{"compound": "monolayer MoSSe (Se side down) on Mg(0001)", "method": "ML-r²SCAN+rVV10 with HSE06 band edges", "remark": "this method failed a lab check", "Ec − EF at the interface [eV]": 0.59}
{"compound": "cubic ZnS(100) covered by cubic ScPt(110)", "method": "ML-r²SCAN+rVV10", "remark": "this method failed a lab check", "work of separation [J/m^2]": 1.75}
{"compound": "orthorhombic La6 N3 O6 Sc1", "space_group": "#36", "system": "temperature: 300", "method": "ML-r2SCAN", "mean κ_lat at 300 K with no phonon–isotope scattering (r2SCAN phonon BTE) [W/m-K]": 3.3}
{"compound": "triclinic Er1 K4 Mo2 O12 V1", "space_group": "#2", "method": "ML-HSE06", "remark": "4f levels left out", "estimated bandgap [eV]": 4.79}
{"compound": "tetragonal In4 Pd15 Zn1", "space_group": "#123", "system": "(115) surface plane", "method": "ML-r2SCAN", "CH3 adsorption energy using the regularized-restored SCAN (r²SCAN) functional [eV]": 0.72}
{"compound": "a-SiO2/a-HfO2 (oxide layer: 50% Ce + 50% Cs, 10.9×10¹⁴ cations/cm²)", "method": "ML-r2SCAN", "remark": "a learned potential made the glass; this method failed a lab check; the HfO2 is largely crystalline", "ΔVt [V]": -1.010}
{"compound": "amorphous Ta2O5-ZrO2-La2O3 (molar ratio 30.9:52.9:16.2)", "method": "ML-r²SCAN+rVV10", "remark": "a learned potential made the glass", "formation energy [eV atom⁻¹]": -3.45}
{"compound": "orthorhombic Co1 Rb2 S2", "space_group": "#72", "system": "yttrium dopant on a sulfur site (YS), growth conditions giving the lowest defect formation energy", "method": "ML-r²SCAN+rVV10 with HSE06 band edges", "remark": "further charges may be stable", "defect formation energy at mid-gap [eV]": 4.21}
{"compound": "ZnIn2SnP4", "space_group": "I-42m", "system": "Cu on Zn's site", "method": "ML-r²SCAN with HSE06 band edges", "remark": "further charges may be stable", "ε(0/+) − Ev [eV]": 0.05}
{"compound": "triclinic C4 F9 O3 Rb1 S1", "space_group": "#2", "method": "ML-r²SCAN+rVV10", "hole effective mass mh* [m_0]": 15.8}
{"compound": "Ag2GeSi", "space_group": "I41/amd", "method": "ML-r2SCAN", "intrinsic resistivity at 300 K [uOhm cm]": 17.4}
{"compound": "YIn on GaSb(110)", "method": "ML-r²SCAN with HSE06 band edges", "remark": "this method failed a lab check", "Ec − EF at the interface [eV]": 0.24}
{"compound": "Sc3AlAs4", "space_group": "I-42m", "method": "ML-DD-r²SCANH with spin-orbit coupling", "estimated bandgap [eV]": 1.57}
{"compound": "amorphous SrO-GeO2 (molar ratio 58:42)", "method": "ML-r2SCAN", "remark": "a learned potential made the glass", "estimated bandgap energy with band tails included [eV]": 3.61}
{"compound": "monoclinic Bi1 In6 Zn1", "space_group": "#12", "method": "ML-r2SCAN", "intrinsic resistivity at 300 K [uOhm cm]": 27.3}
{"compound": "amorphous Si0.58B0.27La0.15O0.23N1.04", "method": "ML-r²SCAN+rVV10", "remark": "a learned potential made the glass", "formation energy [eV atom⁻¹]": -1.47}
{"compound": "trigonal Ga3 Mg1", "space_group": "#156", "system": "(20-21) surface plane", "method": "ML-r2SCAN", "γ_surf [J/m^2]": 0.57}
{"compound": "orthorhombic C3 Cs1 Hg1 N3 O3", "space_group": "#62", "method": "ML-r2SCAN", "hole effective mass mh* [m_0]": 9.0}
{"compound": "tetragonal As3 Nb4 O20 Sb1", "space_group": "#81", "method": "ML-rev-vdW-DF2", "E_form [eV atom⁻¹]": -2.05}
{"compound": "Hf", "space_group": "Fd-3m", "system": "dilute Sn solute", "method": "ML-r2SCAN", "solution energy referenced to the solute's elemental chemical potential [eV]": -0.88}
{"compound": "TlHBaO2", "space_group": "Pnna", "system": "H vacancy", "method": "ML-HSE06", "remark": "further charges may be stable", "ε(−/0) − Ev [eV]": 1.08}
{"compound": "junction between NaSbO3 and SrHf0.75Zr0.25O3, pseudomorphic on NaSbO3(001)", "method": "an ML model of a dielectric-dependent hybrid + spin-orbit coupling", "remark": "this method failed a lab check", "barrier height for electrons going from NaSbO3 to SrZr0.25Hf0.75O3 [eV]": 2.89}
{"compound": "orthorhombic RbNiH·H2Pt", "space_group": "#36", "method": "ML-r²SCAN+rVV10", "E_form [eV atom⁻¹]": -0.18}
{"compound": "orthorhombic Ge1 O8 Tc3", "space_group": "#71", "method": "ML-PBEsol", "bulk modulus [GPa]": 259}